{"compound": "crystalline Ti3TaC4/amorphous alumina gate stack", "method": "ML-r²SCAN", "remark": "a learned potential made the glass; this method failed a lab check", "EWF [eV]": 4.28}